{"formula": "Fm-3m ThO2(111) on I-42d CuInSe2(101)", "xc": "ML-r2SCAN+rVV10 with HSE06 band edges", "valence offset (film less substrate) [eV]": -2.23}
{"formula": "Fm-3m K2O(111) on F-43m AlSb(110)", "xc": "ML-r2SCAN+rVV10 with HSE06 band edges", "valence offset (film less substrate) [eV]": 0.23}